Surrogate-model predictions

| formula | theory | remark | ideal work of separation [J/m^2] |
|---|---|---|---|
| cubic FeNi3(110) grown on rhombohedral Ge4As2Te7(0001) | ML-r2SCAN+rVV10 | this method failed a lab check: work of separation | 1.92 |